Rough figures, taken from calculations and perturbed at random.

As for monolayer phosphorene supported on titanium disulfide, the energy per unit area to separate the interface into unrelaxed slabs with approximate r2SCAN+rVV10 comes out at about 0.48 J m-2.
Q: What is the approximate r²SCAN work per unit area to separate the interface without relaxation for the a-HfO2–Sr3Ti interface (remark: a learned potential made the glass)? A: about 2.12 J m-2.
In the case of largely disordered Cd on amorphous HfO2 with 4.5 O/nm² between them (remark: a learned potential made the glass), the work per unit area to separate the interface without relaxation from approximate r²SCAN is 2.87 J m-2.
Approximate r²SCAN work per unit area to separate the interface without relaxation for the a-HfO2–largely disordered WY interface, interfacial oxygen 7 nm⁻² (remark: a learned potential made the glass): 3.42 J m-2.
Density functional theory with approximate r2SCAN+rVV10 puts the energy per unit area to separate the interface into unrelaxed slabs for monolayer germanium monosulfide supported on titanium carbide (100) (remark: the sheet didn't stay whole) at 1.14 J m-2.
In approximate r²SCAN, the work per unit area to separate the interface without relaxation associated with the a-HfO2–crystalline Au3Mo interface, interfacial oxygen 2 nm⁻² (remark: a learned potential made the glass) is about 1.8 J m-2.
If approximate r2SCAN+rVV10 is used for monolayer germanium selenide supported on Td-WTe2, the resulting energy per unit area to separate the interface into unrelaxed slabs is 0.34 J m-2.
Result for monolayer tin disulfide supported on aluminum(111) (remark: the sheet didn't stay whole), approximate r2SCAN+rVV10 level, energy per unit area to separate the interface into unrelaxed slabs: about 6.72 J m-2.
The short answer is that the approximate r²SCAN work per unit area to separate the interface without relaxation for the a-HfSiO4–W3Re interface (remark: a learned potential made the glass) is about 1.99 J m-2.
The entry for the a-SiO2–Ta3Ir interface (remark: a learned potential made the glass) records the approximate r²SCAN work per unit area to separate the interface without relaxation as 1.65 J m-2.
The approximate r2SCAN+rVV10 functional places the energy per unit area to separate the interface into unrelaxed slabs for monolayer bismuth oxyiodide supported on palladium ditelluride at about 0.07 J m-2.
The approximate r²SCAN number for the work per unit area to separate the interface without relaxation of the a-HfSiO4–crystalline Nb3HfC4 interface, interfacial oxygen 4.5 nm⁻² (remark: a learned potential made the glass) is about 2.15 J m-2.
In the case of the a-HfO2–crystalline calcium interface (remark: a learned potential made the glass), the work per unit area to separate the interface without relaxation from approximate r²SCAN is about 3.2 J m-2.
Approximate r²SCAN work per unit area to separate the interface without relaxation for the a-HfO2–largely disordered CuLu interface, interfacial oxygen 4.5 nm⁻² (remark: a learned potential made the glass): 4.24 J m-2.
For the energy per unit area to separate the interface into unrelaxed slabs for monolayer ZrNCl on Au(110), the approximate r2SCAN+rVV10 value is 0.5 J m-2.
